Surrogate-model predictions

[surrogate r2SCAN+rVV10] NbIr₃ (100) [Pm-3m] on top of Pr₂O₃ (0001) [P-3m1] (remark: this method failed a lab check: work of separation): work of separation = 2.11 J/m²
[surrogate r2SCAN+rVV10] AuSn₄ (010) [Ccce] on top of LaRh₂ (111) [Fd-3m]: work of separation = 2.77 J/m²
[surrogate r2SCAN+rVV10] Hf₃Al₃C₅ (0001) [P6₃/mmc] on top of Bi₂MoO₆ (100) [Pca2₁] (remark: this method failed a lab check: work of separation): work of separation = 2.55 J/m²
[surrogate r2SCAN+rVV10] C2 Ni5Ge3(100) on Fm-3m TaN(100): work of separation = 2.76 J/m²
[surrogate r2SCAN+rVV10] TaB₂ (0001) [P6/mmm] on top of AlAs (111)B [F-43m] (remark: this method failed a lab check: work of separation): work of separation = 3.38 J/m²
[surrogate r2SCAN+rVV10] Ni (100) [Fm-3m] on top of HfW₂ (100) [Fd-3m]: work of separation = 5.17 J/m²
[surrogate r2SCAN+rVV10] Zr₃Al₃C₅ (0001) [P6₃/mmc] on top of SmRh (100) [Pm-3m]: work of separation = 3.73 J/m²
[surrogate r2SCAN+rVV10] MgGeP₂ (100) [I-42d] on top of Ge₂ON₂ (100) [Cmc2₁]: work of separation = 2.62 J/m²